The numbers that follow are not calculations or measurements: all are machine-learned estimates of what the specified method would give. Some random noise has been added.

The ML-estimated HSE06 hybrid DFT value of the E_bind (neutral defects, positive if bound) for Ba on Ge's site next to W on Ge's site in diamond-cubic Ge (Fd-3m) is about 2.00 eV.
With ML-estimated HSE06 hybrid DFT, the binding energy (positive if they attract) (between neutral defects) for Be on Si's site next to interstitial Ag in diamond cubic Si (Fd-3m) is 2.16 eV.
For the Nb(110)/anti-CdI2-structured Ta$_{2}$C(01$\bar{1}$1) interface after the addition of 8.0e14 atoms/cm² of chromium (remark: this method has passed no lab check, and failed one on pairs that react), the interfacial work of separation (both surfaces relaxed, impurity retained by the one that binds it more strongly) expected from ML-estimated r2SCAN+rVV10 is 4.6 J m-2.
The ML-estimated r2SCAN meta-GGA result for the bulk-to-interface segregation energy of nickel at an interstitial site at the plane of contact between Mo$_{3}$Si (A15) and Si(110) (remark: an idealized interface) is -2.4 eV.
For B on Si's site next to vanadium on Hf's site in HfSiO4 (I41/amd), we find the ML-estimated HSE06 hybrid DFT binding energy (positive if they attract) (between neutral defects) to be 5.85 eV.
Method: ML-estimated r2SCAN meta-GGA; property: interfacial segregation energy (energy at the preferred interface site, taking the semiconductor interior as zero); structure: LaH$_{2}$ on Si(111) with sulfur substituting for Si at the interface (remark: an idealized interface); value: -1.5 eV.
Question: For a vacancy of Si next to Al on Si's site in zinc-blende SiGe (F-43m, an ordered alloy), what is the E_b (neutral pair from neutral constituents, > 0 is attractive) in ML-estimated HSE06 hybrid DFT? Answer: 0.3 eV.
For interstitial Al next to interstitial Hf in diamond cubic Si (Fd-3m), we find the ML-estimated HSE06 hybrid DFT Eb (isolated defects minus complex) for neutral defects to be 1.59 eV.
Our ML-estimated r2SCAN meta-GGA estimate of the relaxed separation work for fluorite-structured SrF$_{2}$(111) covered first with carbon at an areal density of 7.0 nm^-2 and then with Cr(110) (remark: not checked against measurements) is 0.3 J m-2.
What does ML-estimated r2SCAN+rVV10 give for the work of separation (relaxed separated slabs minus the joined interface, per unit area, with the impurity on its preferred side) of a layer of TiAl(101) on a substrate of ZrO2-ended cubic perovskite-structured BaZrO$_{3}$(001) with hydrogen at an areal density of 6.3 nm^-2 sandwiched between them (remark: this method failed a lab check: a work of adhesion's change between two substrates)? about 1.1 J m-2.
When an extra ruthenium atom between lattice sites held at a single Sb2V defect in α-germanium is treated with ML-estimated HSE06 hybrid DFT, the trapping energy (energy released when the neutral cluster binds one more neutral interstitial) is 2.9 eV.
When one titanium atom in an interstitial position sitting between the Lu film and the SiGe(100) surface (remark: an idealized interface) is treated with ML-estimated r2SCAN meta-GGA, the segregation energy (minimum dopant energy over interface sites minus its energy within the semiconductor) is -1.1 eV.
